Surrogate-model predictions

With surrogate HSE06, we obtain for an iron interstitial paired with a potassium interstitial in monoclinic ZrO2 a pair binding energy for a Fermi level at mid-gap of -0.08 eV.
Calculations on interstitial zirconium diffusion in AlAs in F-43m (zinc-blende, charge +2) with ML-predicted r2SCAN yield a kinetic barrier to long-range diffusion of 1.89 eV.